Machine-learning estimates, not calculations

- KMgF₃(100) [Pm3̄m]/CaF₂(110) [Fm3̄m]: estimated r2SCAN+rVV10 work of separation W_sep 0.8 J m-2
- SnO₂(101) [P4₂/mnm]/MgCN₂(011̄2) [R3̄m]: estimated r2SCAN+rVV10 work of separation W_sep 0.7 J m-2
- PrScO₃(100) [Pnma]/CdS(110) [F4̄3m]: estimated r2SCAN+rVV10 work of separation W_sep 1.1 J m-2
- NbRh₃(110) [Pm3̄m]/LuIr₂(110) [Fd3̄m]: estimated r2SCAN+rVV10 work of separation W_sep 5.6 J m-2
- Ti(101̄1) [P6₃/mmc]/NbIr(110) [P4/mmm]: estimated r2SCAN+rVV10 work of separation W_sep 5.4 J m-2
- MnPd(110) [P4/mmm]/Bi₂SiO₅(110) [Cmc2₁]: estimated r2SCAN+rVV10 (remark: this method failed a lab check: work of separation) work of separation W_sep 1.4 J m-2
- K₃Sb(101̄0) [P6₃/mmc]/HfS₂(0001) [P3̄m1]: estimated r2SCAN+rVV10 work of separation W_sep 0.5 J m-2
- ZrRu(100) [Pm3̄m]/NbTe₂(201̄) [C2/m]: estimated r2SCAN+rVV10 work of separation W_sep 2.5 J m-2